formula  space group  case  method  remark  transition level ε(0/-) measured from the VBM [eV]
Sr4RhTaO8  Cmmm  Ni on Sr's site  ML-DD-RSH-CAM  further charges may be stable  3.03
BiI$_{3}$  P$\bar{3}$1m  N at the Bi position (NBi)  ML-r2SCAN+rVV10 with HSE06 band edges  further charges may be stable  1.62
Rb$_{12}$Zn$_{17}$SnS$_{24}$  C2  Zn on the Sn site (ZnSn)  ML-r2SCAN+rVV10 with HSE06 band edges  further charges may be stable  2.46
Zn$_{2}$GeSiP$_{4}$  I$\bar{4}$  Ga at the Ge position (GaGe)  ML-HSE06  further charges may be stable  0.03
SrGaTaO$_{5}$  C2/c  W at the Ta position (WTa)  ML-r2SCAN with HSE06 band edges  further charges may be stable  4.45
CdZnGa$_{3}$As$_{3}$S$_{2}$  Cm  Cd vacancy (VCd)  ML-HSE06  further charges may be stable  0.19
Cu(NO$_{3}$)$_{2}$  P2$_{1}$/c  Cr at the Cu position (CrCu)  ML-HSE06  further charges may be stable  3.76
Zn$_{2}$MoO$_{4}$  C2/c  Ag at the Zn position (AgZn)  ML-r2SCAN with HSE06 band edges  further charges may be stable  0.84
Ba2TiSiP4  I-42d  Mn on Si's site  ML-HSE06  further charges may be stable  0.49
PdSe$_{2}$O$_{5}$  C2/c  F at the O position (FO)  ML-HSE06  further charges may be stable  2.18
ordered Hg$_{0.5}$Cd$_{0.5}$O  R$\bar{3}$m  Li at the Cd position (LiCd)  ML-r2SCAN with HSE06 band edges  further charges may be stable  0.31
RbLi4NbO5  #2  vacant oxygen site  ML-DD-RSH-CAM  further charges may be stable  6.18
GaP  F$\bar{4}$3m  Sc at the Ga position (ScGa)  ML-HSE06  further charges may be stable  2.27
P  Cmce  interstitial P  ML-r2SCAN+rVV10 with HSE06 band edges  further charges may be stable  0.15
CuAu-ordered CuAlS$_{2}$  -  Ni at the Al position (NiAl)  ML-DD-RSH-CAM  further charges may be stable  1.01
Cu$_{2}$CdSiS$_{4}$  P6$_{3}$/mmc  S vacancy (VS)  ML-r2SCAN with HSE06 band edges  further charges may be stable  1.80